Predictions of a model fitted to DFT for known or invented materials (not first-principles results).

Formula  Symmetry  Theory  Remark  Highest zone-center phonon frequency [cm⁻¹]
Sr3Bi(BO3)3  R-3  ML-r2SCAN  without LO-TO splitting  1316
monoclinic Ba3Si2GeO9  #13  ML-r²SCANh  without LO-TO splitting  1057
Ta16SnIrPt2N  Amm2  ML-r2SCAN  without LO-TO splitting  377
monoclinic scandium tungsten oxide (Sc2WO6)  #14  ML-r²SCANh  without LO-TO splitting  875
monoclinic K3BO3  #14  ML-r2SCAN  without LO-TO splitting  1221
monoclinic lithium gallium chromium oxide (Li4GaCr3O8)  #10  ML-r²SCAN+U  without LO-TO splitting  661
tetragonal Ag2BaGeS4  #121  ML-r²SCAN+rVV10  without LO-TO splitting  390
Si2TiZrO8  I-4  ML-r2SCAN  without LO-TO splitting  951
orthorhombic BaB2O4  #60  ML-HSE06  without LO-TO splitting  1588
monoclinic potassium gallium oxide (K3GaO3)  #12  ML-r²SCANh  without LO-TO splitting  665
monoclinic tin oxide (Sn9O14)  #13  ML-PBEsol+U  without LO-TO splitting  712
monoclinic strontium iron aluminum oxide (Sr2FeAl3O8)  #4  ML-r²SCAN+U  without LO-TO splitting  890
rhombohedral SrLaAsTe  #160  ML-r²SCAN+rVV10  without LO-TO splitting  165
La4Pa3TaTiGe3O24  P21/c  ML-r²SCANh  without LO-TO splitting  861
monoclinic GaBi3Te3S3  #14  ML-r2SCAN  without LO-TO splitting  324
rhombohedral copper chromium sulfide (Cu3CrS3)  #148  ML-r²SCAN+rVV10  without LO-TO splitting  357
monoclinic Cs2Tb6N2Te7  #12  ML-r²SCAN+rVV10  without LO-TO splitting  589
orthorhombic Zn2Cu2Pd5Au4 intermetallic  #44  ML-r2SCAN  without LO-TO splitting  225
orthorhombic Ca12In3FeS16Cl4  #43  ML-r²SCAN+rVV10  without LO-TO splitting  361
orthorhombic aluminum tin fluoride (AlSnF7)  #52  ML-r2SCAN  without LO-TO splitting  769
rhombohedral ordered GaSe0.25S0.75  #160  ML-r2SCAN  without LO-TO splitting  364
cubic radium bismuth iodide (Ra3BiI3)  #221  ML-r²SCAN+rVV10  without LO-TO splitting  105
CoIn7  P-6m2  ML-r2SCAN  without LO-TO splitting  175
triclinic cesium gallium telluride (CsGaTe2)  #2  ML-r2SCAN  without LO-TO splitting  236